Estimates from a network trained on simulations for possibly hypothetical materials.

Task: estimate the ML-r2SCAN result for Sc$_{3}$Ta$_{2}$AlSiO$_{13}$ [No. 3] (temperature: 300).
Answer: mean lattice thermal conductivity with one isotope of each element at 300 K by the Boltzmann equation in r2SCAN 5.9 W/(m K)

Q: What does ML-r2SCAN give for RbPrS$_{2}$ [No. 166]?
A: The mean lattice thermal conductivity with one isotope of each element at 300 K by the Boltzmann equation in r2SCAN is 3.5 W/(m K).

Q: What does ML-r²SCAN+rVV10 give for GeONH [No. 11] (temperature: 300)?
A: The mean lattice thermal conductivity with one isotope of each element at 300 K by the Boltzmann equation in r2SCAN is 35 W/(m K).

Q: What does ML-r2SCAN give for IrAsSe [No. 29] (at 300 K)?
A: The isotopically pure lattice thermal conductivity is 25.2 W/(m K).

Task: estimate the ML-r2SCAN result for SrVSbS6 [P312] (at 300 K).
Answer: isotopically pure lattice thermal conductivity 1.71 W/(m K)

Task: estimate the ML-r²SCAN+U result for MgCdO$_{2}$ [No. 194] (at 300 K).
Answer: isotopically pure lattice thermal conductivity 11.9 W/(m K)

Task: estimate the ML-r2SCAN result for SrGaSbO [P63mc] (at 300 K).
Answer: isotopically pure lattice thermal conductivity 6.4 W/(m K)

Q: What does ML-r2SCAN give for Li2AgSb3O9 [P1] (temperature: 300)?
A: The mean lattice thermal conductivity with one isotope of each element at 300 K by the Boltzmann equation in r2SCAN is 2.91 W/(m K).

Q: What does ML-r2SCAN give for NaScWSO$_{8}$ [No. 12]?
A: The mean lattice thermal conductivity with one isotope of each element at 300 K by the Boltzmann equation in r2SCAN is 1.26 W/(m K).

Q: What does ML-r²SCAN+rVV10 give for Ba$_{3}$Se$_{2}$S [No. 71] (temperature: 300)?
A: The mean lattice thermal conductivity with one isotope of each element at 300 K by the Boltzmann equation in r2SCAN is 5.6 W/(m K).

Task: estimate the ML-r²SCAN+rVV10 result for CaAs2 [I4122] (temperature: 300).
Answer: mean lattice thermal conductivity with one isotope of each element at 300 K by the Boltzmann equation in r2SCAN 2.74 W/(m K)

Task: estimate the ML-r2SCAN result for Be$_{3}$WN$_{4}$ [No. 31].
Answer: mean lattice thermal conductivity with one isotope of each element at 300 K by the Boltzmann equation in r2SCAN 33 W/(m K)

Q: What does ML-r2SCAN give for Dy$_{3}$O$_{4}$F [No. 1] (temperature: 300)?
A: The mean lattice thermal conductivity with one isotope of each element at 300 K by the Boltzmann equation in r2SCAN is 4.2 W/(m K).

Q: What does ML-r2SCAN give for Cs$_{5}$InTe$_{4}$ [No. 111] (at 300 K)?
A: The isotopically pure lattice thermal conductivity is 0.34 W/(m K).

Q: What does ML-r²SCAN+rVV10 give for Na$_{2}$AgP [No. 63] (at 300 K)?
A: The isotopically pure lattice thermal conductivity is 2.10 W/(m K).

Task: estimate the ML-r2SCAN result for Sr3Li2LaBiO8 [P-1].
Answer: mean lattice thermal conductivity with one isotope of each element at 300 K by the Boltzmann equation in r2SCAN 1.70 W/(m K)

Task: estimate the ML-r2SCAN result for Ca$_{3}$Ta$_{2}$SeO$_{7}$ [No. 105] (at 300 K).
Answer: isotopically pure lattice thermal conductivity 3.20 W/(m K)

Task: estimate the ML-r2SCAN result for NaSr$_{2}$ReO$_{6}$ [No. 87] (at 300 K).
Answer: isotopically pure lattice thermal conductivity 1.47 W/(m K)

Q: What does ML-r2SCAN give for Ba$_{2}$Sr$_{3}$Zn$_{4}$Ir$_{3}$O$_{18}$ [No. 87] (at 300 K)?
A: The isotopically pure lattice thermal conductivity is 2.09 W/(m K).

Task: estimate the ML-r2SCAN result for ZnScSbS$_{4}$ [No. 15] (at 300 K).
Answer: isotopically pure lattice thermal conductivity 2.79 W/(m K)

Q: What does ML-r2SCAN give for Sr$_{2}$Ca$_{3}$P$_{4}$ [No. 14] (temperature: 300)?
A: The mean lattice thermal conductivity with one isotope of each element at 300 K by the Boltzmann equation in r2SCAN is 2.67 W/(m K).

Task: estimate the ML-r2SCAN result for NaLi$_{2}$CeSb$_{2}$ [No. 164].
Answer: mean lattice thermal conductivity with one isotope of each element at 300 K by the Boltzmann equation in r2SCAN 3.5 W/(m K)

Task: estimate the ML-r²SCAN+rVV10 result for KBa3Ga6AuCl28 [Fdd2] (at 300 K).
Answer: isotopically pure lattice thermal conductivity 0.314 W/(m K)

Q: What does ML-r2SCAN give for LiBe$_{4}$P$_{3}$ [No. 8] (at 300 K)?
A: The isotopically pure lattice thermal conductivity is 9.9 W/(m K).